About these data: all values are estimated by a machine-learned model of the named method and are neither calculated nor measured. Some random noise has been added.

The ML-estimated r2SCAN value of the interface segregation energy for the CoSi (FeSi type)/Si(111) interface with substitutional Mg on the Si site (remark: an idealized interface) is -3.0 eV.
The short answer is that the ML-estimated HSE06 neutral complex binding energy for one Al atom in an interstitial position and Bi on the S sublattice on neighbouring sites in WS2 (P63/mmc) is 1.11 eV.
For TiAl(101) on HfO2(-111) (baddeleyite structure) with 3.1e14 C atoms per square centimetre between them (remark: not checked against measurements), the relaxed separation energy per unit area at the ML-estimated r2SCAN level of theory is about 1.2 J/m2.
For the work of adhesion (energy per area to part the interface into relaxed surfaces, leaving the impurity where the energy is lower) of the Cd(0001)/B-ended aluminium diboride-type ZrB2(0001) boundary decorated with a sheet density of 1.2e15 O atoms per cm² (remark: this method has passed no lab check, and failed one on pairs that react), ML-estimated r2SCAN+rVV10 yields 1.0 J/m2.
For MnP-type NiGe(210) covered first with Cr at 0.25 monolayer coverage and then with TiN(001) (remark: not checked against measurements), we find the ML-estimated r2SCAN work of separation (relaxed separated slabs minus the joined interface, per unit area, with the impurity on its preferred side) to be 1.8 J/m².
Question: For an interstitial Zr atom at the SiGe(001) face beneath a layer of Er (remark: an idealized interface), what is the interfacial segregation energy (energy at the preferred interface site, taking the semiconductor interior as zero) in ML-estimated r2SCAN? Answer: about -2.1 eV.
Result for amorphous Ta0.7La0.3O2.2 on Si(001) with a single Se atom replacing Si at the interface (remark: an idealized interface; a learned potential made the glass), ML-estimated r2SCAN level, interfacial dopant segregation energy: -1.0 eV.
For the relaxed interfacial work of separation of the Au(111)/baddeleyite-type ZrO2(001) junction incorporating S at 4.3 atoms per nm² (remark: not checked against measurements), ML-estimated r2SCAN yields 0.1 J/m2.
Turning to a vacant Ga site directly beside Pd on the Ga sublattice in β-Ga2O3, the ML-estimated HSE06 pair binding energy (energy of the isolated neutral defects minus that of the neutral pair) amounts to about 1.6 eV.
With the ML-estimated r2SCAN+rVV10 functional, the relaxed interfacial work of separation for CuPd(110)/HfO2(101) (tetragonal zirconia structure) with B at an areal density of 4.5 nm^-2 between film and substrate (remark: this method failed a lab check: a work of adhesion's change between two substrates) works out to 1.3 J/m².
ML-estimated r2SCAN puts the energy of segregation (dopant at the optimal interface site minus dopant in the semiconductor) for a substitutional C atom at the interface of TaPd2 on Ge(110) (remark: an idealized interface) at 0.05 eV.
For a single Mo interstitial in the first coordination shell of interstitial Ru in Si, ML-estimated HSE06 gives the neutral complex binding energy as about 0.6 eV.
